# Output of a DFT surrogate for materials that may not exist (not first-principles results)

Compound; Space group; Theory; Intensity reflection coefficient at 550 nm [%]
Co3Cu; I4/mmm; ML-DFT (r2SCAN); 63.6